| formula | space group | system | method | direction-averaged surface stress (tensile positive) [N/m] |
|---|---|---|---|---|
| Dy2O3 | C2/m | (010) surface | ML-DFT (r2SCAN) | 0.24 |
| Zn3WO6 | P1 | (100) surface | ML-r²SCAN+U | -0.43 |
| ordered Sn0.25Si0.75Te (010) surface | Pmn2_1 | - | ML-r²SCAN+rVV10 | 0.14 |
| Si6MoIr (114) surface | I4/mmm | - | ML-DFT (r2SCAN) | 1.31 |
| In3O (10-11) surface | P-31m | - | ML-DFT (r2SCAN) | 0.64 |
| ZrTlRbS3 (31-1) surface | P2_1/m | - | ML-r²SCAN+rVV10 | 0.23 |
| Y8In6Ga5B3Rh3 (010) surface | P-1 | - | ML-DFT (r2SCAN) | 0.87 |
| Ag4MgSc5 (001) surface | P4/mmm | - | ML-DFT (r2SCAN) | 0.93 |
| manganese tellurite (0001) surface | R-3 | - | ML-r²SCAN+U | 0.05 |
| MgB2C2 | Ibam | (110) surface | ML-DFT (r2SCAN) | 0.29 |
| Au2Nb3 (103) surface | I4/mmm | - | ML-DFT (r2SCAN) | 2.31 |
| BaNb2F11 | Ibam | (141) surface | ML-DFT (r2SCAN) | 0.36 |